Estimated by a model fitted to DFT

monoclinic HfO2, (Sc_Hf–B_Hf) defect complex by ML-hybrid DFT (HSE06) (remark: shallow levels aren't counted) -> (2-/3-) level relative to the valence band maximum 5.4 eV
m-ZrO2, (Y_Zr–Mg_Zr) defect complex by ML-hybrid DFT (HSE06) (remark: shallow levels aren't counted) -> (0/-) level relative to the valence band maximum 0.99 eV
HfZrO4 (space group Pc), Ti on Hf's site next to W on Hf's site, an ordered alloy by estimated hybrid DFT (HSE06) (remark: shallow levels aren't counted) -> (3+/2+) level's depth below the conduction band minimum 5.28 eV
wurtzite GaN, (Cu_i–Sn_Ga) defect complex by surrogate hybrid DFT (HSE06) -> pairing energy (Sn_Ga^{+} + Cu_i^{+} -> (Sn_Ga–Cu_i)^{2+}, isolated defects minus complex) -0.42 eV
θ-Al2O3 (space group C2/m), interstitial C next to interstitial Cr by surrogate hybrid DFT (HSE06) (remark: shallow levels aren't counted) -> (+/0) level relative to the valence band maximum 3.88 eV
cubic BN, interstitial vanadium atom paired with an interstitial H atom by ML-hybrid DFT (HSE06) (remark: shallow levels aren't counted) -> (3+/2+) level's depth below the conduction band minimum 4.62 eV
quartz (SiO2) (space group P3221), (Cu_i–Na_Si) defect complex by estimated hybrid DFT (HSE06) (remark: shallow levels aren't counted) -> (0/-) level relative to the valence band maximum 2.73 eV
4H-SiC, (N_C–Bi_Si) defect complex by ML-predicted hybrid DFT (HSE06) -> pairing energy (Bi_Si^{-} + N_C^{+} -> (Bi_Si–N_C)^{0}, isolated defects minus complex) 1.36 eV
B4 ZnO, (V_Zn–O_Zn) defect complex by ML-hybrid DFT (HSE06) (remark: shallow levels aren't counted) -> (+/0) level relative to the valence band maximum 0.6 eV
wurtzite AlN, (Mn_Al–Ca_Al) defect complex by estimated hybrid DFT (HSE06) (remark: shallow levels aren't counted) -> (2+/+) level relative to the valence band maximum 0.1 eV
zinc blende GaSb (space group F-43m), interstitial vanadium atom paired with an interstitial C atom by surrogate hybrid DFT (HSE06) -> pairing energy (C_i^{2-} + vanadium_i^{+} -> (C_i–vanadium_i)^{-}, isolated defects minus complex) 1.47 eV
diamond-cubic Ge (space group Fd-3m), (O_i–Ni_i) defect complex by estimated hybrid DFT (HSE06) -> pairing energy (Ni_i^{0} + O_i^{0} -> (Ni_i–O_i)^{0}, isolated defects minus complex) 0.37 eV
zinc blende InP (space group F-43m), (N_P–As_In) defect complex by estimated hybrid DFT (HSE06) -> pairing energy (As_In^{0} + N_P^{0} -> (As_In–N_P)^{0}, isolated defects minus complex) 0.62 eV
wurtzite BeO (space group P63mc), (K_i–Hf_Be) defect complex by surrogate hybrid DFT (HSE06) -> pairing energy (neutral pair from neutral constituents, isolated defects minus complex) 1.93 eV
HfSiO4 (space group I41/amd), Mg on Hf's site next to Sn on Hf's site by ML-estimated hybrid DFT (HSE06) (remark: shallow levels aren't counted) -> (+/0) level relative to the valence band maximum 0.38 eV
GeO2 (space group P42/mnm), Se migration by the interstitial mechanism, rutile, charge -2 by surrogate hybrid DFT (HSE06) -> migration barrier 1.08 eV
2H-WSe2 (space group P63/mmc), Mo on W's site next to interstitial F by ML-hybrid DFT (HSE06) -> pairing energy (Mo_W^{0} + F_i^{-} -> (Mo_W–F_i)^{-}, isolated defects minus complex) -0.08 eV
InGaZnO4 (space group P2/m), (Co_i–Hf_In) defect complex, compositionally ordered alloy by ML-hybrid DFT (HSE06) -> pairing energy (Hf_In^{+} + Co_i^{+} -> (Hf_In–Co_i)^{2+}, isolated defects minus complex) -0.29 eV
monoclinic Ga2O3, (K_i–Li_Ga) defect complex by ML-estimated hybrid DFT (HSE06) (remark: shallow levels aren't counted) -> (+/0) level relative to the valence band maximum 1.07 eV
zinc-blende GaAs (space group F-43m), F on As's site next to Ga on As's site by ML-estimated hybrid DFT (HSE06) (remark: shallow levels aren't counted) -> (2+/+) level relative to the valence band maximum 0.03 eV
bixbyite In2O3 (space group Ia-3), interstitial Cu next to interstitial In by estimated hybrid DFT (HSE06) -> pairing energy (Cu_i^{2+} + In_i^{3+} -> (Cu_i–In_i)^{5+}, isolated defects minus complex) -1.64 eV
rutile (TiO2), (N_i–As_O) defect complex by surrogate hybrid DFT (HSE06) -> pairing energy (Fermi level at the host's own trapped hole's level, isolated defects minus complex) -1.9 eV
zinc-blende AlAs (space group F-43m), Ca on Al's site next to interstitial Mn by surrogate hybrid DFT (HSE06) -> pairing energy (neutral pair from neutral constituents, isolated defects minus complex) 1.91 eV
Cu2O (space group Pn-3m), S on O's site next to W on Cu's site by estimated hybrid DFT (HSE06) (remark: shallow levels aren't counted) -> (0/-) level relative to the valence band maximum 1.9 eV